Crystal, Space group, Case, Functional, Remark, Result
triclinic V2CuRb2BaO8(001) slab, P-1, from the bulk band edges, ML-DFT-r2SCAN, -, VBM depth below vacuum 4.71 eV
amorphous 47.4ZnO–37SnO2–15.6In2O3 (mol%), -, -, ML-r²SCAN+rVV10, a learned potential made the glass, elastic modulus 111 GPa
hexagonal Zr4AsN3, P63/mmc, -, ML-DFT-PBEsol, -, estimated band-gap energy 0.00 eV
orthorhombic Y4TmTe5, Immm, -, ML-r²SCAN+rVV10, 4f levels left out, estimated band-gap energy 0.00 eV
trigonal Be3Ni2Si, P-3m1, -, ML-DFT-r2SCAN, -, intraband plasma frequency 5.81 eV
ZnGa4As2P2S, P1, "neutral Ga vacancy, Ga-rich", ML-r²SCAN+rVV10, -, formation enthalpy 3.80 eV
monoclinic CoBiYS5, P21, -, ML-DFT-r2SCAN, -, formation energy from the elements -0.94 eV per atom
monoclinic TiMg2ZnNa2O6, C2/m, -, ML-DFT-HSE06, -, estimated band-gap energy 4.61 eV
Zr on 6H-SiC(0001), -, -, ML-DFT-r2SCAN, -, interfacial energy -0.41 J m-2
crystalline RuW on amorphous Al2O3 with 7 O/nm² between them, -, -, ML-DFT-r2SCAN, a learned potential made the glass; this method failed a lab check, metal gate effective work function 5.29 eV
"SrHfO3/PbHfO3 heterostructure, coherently strained to (001)-oriented Ba0.5Sr0.5HfO3", -, -, an ML model of a dielectric-dependent hybrid with spin–orbit coupling, this method failed a lab check, band offset VBM(SrHfO3) − VBM(PbHfO3) -1.22 eV
tetragonal Al6ZrSc(112) slab, P4/mmm, -, ML-DFT-PBEsol, -, work function 4.18 eV
amorphous Ge29Mg11Se60, -, -, ML-r²SCAN+D3, a learned potential made the glass, formation energy E_f -0.37 eV per atom
Ti2Pd on Si(001), -, -, ML-r²SCAN with HSE06 band edges, this method failed a lab check, n-type SBH 0.31 eV
rhombohedral SnGaMo3Nb3(2-1-13) slab, R3, -, ML-r²SCAN+rVV10, -, surface energy 2.74 J m-2
amorphous B52Si48 (density 1.993 g/cm³), -, -, ML-r²SCAN+rVV10, a learned potential made the glass, ΔEf 0.36 eV per atom
Fe65Zr19P8Co8 glass, -, -, ML-DFT-r2SCAN, a learned potential made the glass; the modulus is about 15% above a fully relaxed glass's, elastic modulus 127 GPa
amorphous 96.4WO3–3.6Ga2O3 (mol%), -, -, ML-r²SCAN+rVV10, a learned potential made the glass, density ρ 5.28 g/cc
tetragonal ordered K0.5Na0.5AlTe2, P4/mcc, -, ML-HSEsol, -, formation energy from the elements -0.86 eV per atom
monoclinic NiHf11As9, P2/m, -, ML-DFT-r2SCAN, -, modulus of elasticity in shear 73 GPa
Nd8CuNi3O16, C2/m, -, ML-r²SCAN+U, -, formation energy from the elements -2.99 eV per atom
tetragonal GaBiO3, P4mm, native Ga interstitial, ML-r²SCAN with HSE06 band edges, further charges may be stable, (+/0) level relative to the valence band maximum 2.92 eV
CuTe(001) grown on AuSn4(010), -, -, ML-r²SCAN+rVV10, this method failed a lab check, work of separation per unit area 0.41 J m-2
"KNb0.25Ta0.75O3/SrTi0.75Hf0.25O3 heterostructure, coherently strained to (001)-oriented SrHfO3", -, -, an ML model of a dielectric-dependent hybrid with spin–orbit coupling, this method failed a lab check, band offset VBM(KTa0.75Nb0.25O3) − VBM(SrHf0.25Ti0.75O3) -0.04 eV
trigonal ordered Sr0.5Ba0.5Zn6, P3121, -, ML-DFT-r2SCAN, -, intraband plasma frequency 3.93 eV
amorphous 61.6HfO2–25.8Y2O3–12.6TiO2 (mol%), -, -, ML-r²SCAN with HSE06's shift, a learned potential made the glass; this method failed a lab check, estimated optical band gap (Tauc) 4.51 eV
orthorhombic Mg3Rb2Se4, Ibam, -, ML-DFT-HSE06, -, estimated band-gap energy 3.64 eV
Ca3SnCl8, R-3m, -, ML-r²SCAN+rVV10, -, formation energy from the elements -2.36 eV per atom
orthorhombic Np3La3BaCs2O16, Pnma, -, ML-r²SCAN+U, -, bulk modulus K 81 GPa
trigonal ordered Mg0.2Zn0.8Se, P3m1, -, ML-r²SCAN+rVV10, -, r2SCAN-BTE orientationally averaged lattice thermal conductivity at 300 K in the isotopically pure limit 12.8 W/m-K
tetragonal Mn4ScB4, P42/n, "neutral Sc vacancy, under scandium-rich conditions", ML-DFT-r2SCAN, -, formation enthalpy 4.40 eV
orthorhombic LiSiB6, Cmce, -, ML-DFT-r2SCAN, without LO-TO splitting, highest optical phonon frequency at Γ 1041 cm^-1